Crystal & Space group & Functional & Remark & Estimated band gap [eV] \\
\hline
RuGe11O24 & Cm & ML-HSE06 & - & 2.48 \\
SrMgSbF & R-3m & ML-HSE06 & - & 1.85 \\
C6H10MnN8O & P-1 & an ML model of an optimally tuned hybrid with spin-orbit coupling & - & 4.34 \\
Rb2LaSi2AgTe6 & P-1 & ML-HSE06 & - & 2.21 \\
Be7HgPo4Te4 & C2 & ML-HSE06 & - & 2.22 \\
PTe & Cmc21 & ML-HSE06+D3 & - & 1.07 \\
SrGeSe2 & Cc & ML-HSE06 & - & 1.82 \\
BaSiTeO6 & P-31c & ML-HSE06 & - & 5.39 \\
KHfAgHgSeS6 & P-1 & ML-HSE06 & - & 2.20 \\
LaPa2O6 & P-3m1 & ML-HSE06 & - & 0.06 \\
Ag2Ni2AsO6 & C2/m & ML-HSE06 & - & 0.00 \\
Mg2Fe9SnF24 & C2/m & ML-HSE06 & - & 3.09 \\
Ge3CrNb2O9 & P-3m1 & ML-HSE06 & - & 1.48 \\
PrLuSi2Sb2O12 & P-1 & ML-HSE06 & 4f levels left out & 5.17 \\
Cu3Ti2SnO9 & P-3m1 & ML-HSE06 & - & 2.39 \\
RbCoNpS3 & Cmcm & ML-HSE06 & - & 1.14 \\